Surrogate-model predictions

HfW<sub>2</sub>(110) [Fd-3m]/MgAu(110) [Pm-3m] interface by surrogate r²SCAN+rVV10 -> work of separation 3.1 J/m²